Properties predicted by machine learning for known or invented materials

ML-DFT (r2SCAN) run on a-Si₀.₈C₀.₁₁N₀.₀₉ (2.483 g/cm3) (remark: a learned potential made the glass) finished: εs = 18
ML-DFT (r2SCAN) run on a-Ge₀.₃₈Te₀.₁₈Se₀.₄₄ (remark: a learned potential made the glass) finished: εs = 14
ML-DFT (r2SCAN) run on a-La₀.₅₁Bi₀.₄₉O₁.₅ (remark: a learned potential made the glass) finished: εs = 23
ML-DFT (r2SCAN) run on amorphous Si76H24 at 1.901 g/cm³ (remark: a learned potential made the glass) finished: εs = 11